Surrogate-model predictions for possibly hypothetical materials.

ML-r²SCAN+U and HSE06 run on YBi11W4Te4O42 in P1 finished: static k value = 41